We used a machine-learned model to estimate what the named method would give for every value below; these are not calculations or measurements. Some random noise has been added.

In the ML-HSE description of interstitial Co paired with interstitial Cr in α-germanium, the pair binding energy for neutral pair from neutral constituents (positive = bound) is about 1.4 eV.
The cumulative binding energy for the vacancy-centred ZnN2V cluster in germanium (Ge) (remark: all defects neutral), according to ML-HSE, is about 4.5 eV.
The ML-HSE interstitial detachment energy (cost of moving the added interstitial far from the cluster, all species neutral) for a cluster of four Sn substituted next to a vacancy in diamond cubic Si (Fd-3m, #227) with a single Cl interstitial attached is about 1.6 eV.
Property: pair binding energy (neutral defects, positive if bound); system: the F$_{i}$–Cu$_{Ge}$ center in zinc-blende SiGe (long-range-ordered alloy); ML-HSE value: about 1.3 eV.
Here the total vacancy-dopant binding energy for a vacancy decorated with two Be and one B on adjacent substitutional sites in α-germanium (remark: all defects neutral) is given by ML-HSE as 1.2 eV.
As for the complex formed when one H atom in an interstitial position joins a complex of one vacancy and three Te on adjoining lattice sites in Si, the neutral-interstitial binding energy with ML-HSE comes out at 2.95 eV.
ML-HSE predicts the E_b (neutral pair from neutral constituents, positive = bound) for a barium–sodium defect pair (Ba_Si–Na_i) in zinc-blende SiGe (ordered mixed crystal) to be 2.2 eV.
Our ML-HSE estimate of the E<sub>bind</sub> (neutral defects, positive = bound) for the V<sub>Si</sub>–N<sub>Ge</sub> center in zinc-blende Si<sub>0.5</sub>Ge<sub>0.5</sub> (ordered alloy) is 2.6 eV.
For the binding energy for neutral pair from neutral constituents (positive = bound) of the C–Ni complex (C_i–Ni_i) in diamond-cubic germanium (Fd-3m), ML-HSE yields 1.3 eV.
For a complex of one vacancy and one As and three B on adjoining lattice sites in diamond-cubic Ge (Fd-3m), the total association energy (energy released when the vacancy and all dopants come together, all species neutral) expected from ML-HSE is about 1.8 eV.
Using ML-HSE, we find that the total cluster binding energy for the SAlV cluster in diamond cubic silicon (Fd-3m, no. 227) (remark: all defects neutral) is 4.6 eV.
Question: For Al on Ge's site next to interstitial Cu in diamond-cubic Ge (Fd-3m), what is the association energy for neutral pair from neutral constituents (positive = bound) in ML-HSE? Answer: about 1.1 eV.
With the ML-HSE functional, the sequential binding energy (energy with which the preformed neutral cluster holds one further neutral interstitial) for a dopant-vacancy complex of composition In2V in elemental silicon after capturing interstitial Pd works out to 2.7 eV.
Estimated association energy (positive if bound) for neutral pair from neutral constituents for C on Ge's site next to interstitial Mn in zinc-blende SiGe (F-43m, an ordered alloy) (ML-HSE): 0.7 eV.
We report the ML-HSE binding energy (positive if they attract) (between neutral defects) for a defect pair of Ge-site Fe and an Al interstitial in zinc-blende SiGe (F-43m, No. 216, alloy in an ordered configuration) as about 2.7 eV.
